Estimates, from a fitted model

For each compound: ML-estimated band gap E_g [eV]; ML-estimated rigidity [gigapascals]
CsGdHgTe₃ 1.83, 11.8
BiO₀.₀₈Se₀.₉₂I 1.22, 11.6
ordered CsTe₂Ga₀.₅In₀.₅ 1.84, 8.5
Cs₃NaTlCuBr₉ 1.42, 6.5
B₀.₇₅In₀.₂₅N 3.90, 127
Tm3SbTe7 0.33, 24.6
Sn₀.₉Ge₀.₁Se₂ 1.36, 15.0
SrGd₆Tl₄O₁₂ 3.35, 40.0